{"formula": "Rb2CdH4", "sg": "Cmcm", "case": "(110) surface", "xc": "ML-DFT (r2SCAN)", "ionization potential [eV]": 4.55}